According to ML-HSE06, hexagonal RbGe₃NbO₉ (space group P-6c2) has an estimated VBM–CBM gap of 5.16 eV.
According to ML-HSE06, monoclinic Ba₂(O₂)₃ (space group C2/m) has an estimated VBM–CBM gap of 2.99 eV.
According to ML-G0W0 with spin-orbit coupling, hexagonal PuCl (space group P6₃/mmc) has an estimated VBM–CBM gap of 0.31 eV.
According to ML-HSE06, tetragonal Cs₃Sn₂Br₅Cl₂ (space group I4/mmm) has an estimated VBM–CBM gap of 1.46 eV.
According to ML-HSE06, orthorhombic Cs₂TiO₂S (space group Cmcm) has an estimated VBM–CBM gap of 3.79 eV.
According to ML-HSE06, triclinic AlFeH₄I₂O₁₂ (space group P1) has an estimated VBM–CBM gap of 3.70 eV.
According to ML-G₀W₀@HSE06 with spin-orbit coupling, triclinic Y₈VTa₇O₃₂ (space group P-1) has an estimated VBM–CBM gap of 5.04 eV.
According to ML-HSE06, Cs2HfInAg3Te9 (space group P-1) has an estimated VBM–CBM gap of 1.20 eV.
According to ML-HSE06, triclinic SiH₁₂C₁₄O₉ (space group P-1) has an estimated VBM–CBM gap of 3.76 eV.
At the ML-HSE06 level, rhombohedral HfIn₈W₄O₂₅ (space group R32) shows an estimated VBM–CBM gap of 1.34 eV.
According to ML-GW (G₀W₀@r2SCAN), monoclinic CrY₂O₅ (space group Cc) has an estimated VBM–CBM gap of 2.12 eV.
At the ML-GW (G₀W₀@r2SCAN) level, trigonal Tl₆Ge₂O₇ (space group P-3) shows an estimated VBM–CBM gap of 2.83 eV.